Machine-learning estimates, not calculations

Pt2Ge3(201) (Pnma) on top of Li(110) (Im-3m) | ML-r²SCAN+rVV10 | work of separation (WoS) 2.27 J/m2
MoO2(001) (P4_2/mnm) on top of Na2Se(110) (Fm-3m) | ML-r²SCAN+rVV10 (remark: this method failed a lab check: work of separation) | work of separation (WoS) 0.96 J/m2
P21/m Ta2Se3(10-1) on Fm-3m TaC(100) | ML-r²SCAN+rVV10 | work of separation (WoS) 0.89 J/m2
WN(0001) (P-6m2) on top of SiO2(101) (I-42d) | ML-r²SCAN+rVV10 (remark: this method failed a lab check: work of separation) | work of separation (WoS) 2.71 J/m2
HgCdTe2(001) (P-4m2) [zincblende (100)] on top of BaHBr(001) (P4/nmm) | ML-r²SCAN+rVV10 | work of separation (WoS) 0.41 J/m2
MoC(11-20) (P-6m2) on top of Sr2Ge(001) (Pnma) | ML-r²SCAN+rVV10 (remark: this method failed a lab check: work of separation) | work of separation (WoS) 1.99 J/m2
ScSi(001) (Cmcm) on top of YOF(0001) (R-3m) | ML-r²SCAN+rVV10 (remark: this method failed a lab check: work of separation) | work of separation (WoS) 0.68 J/m2
CuAu(101) on Mo2C(101) (ζ-Fe2N structure) | ML-r²SCAN+rVV10 (remark: this method has passed no lab check, and failed one on pairs that react) | interfacial cleavage energy 2.91 J/m2